{"formula": "Sr2Mg3H8O9", "sg": "Pnc2, orthorhombic", "xc": "ML-r²SCAN+rVV10", "mean electron mass [m_e]": 0.47}
{"formula": "Ba2LaSbO6", "sg": "R-3", "case": "K on Ba's site, in the growth that favours it most", "xc": "ML-r²SCAN with HSE06 band edges", "remark": "further charges may be stable", "formation energy with Fermi level in mid gap [eV]": -0.99}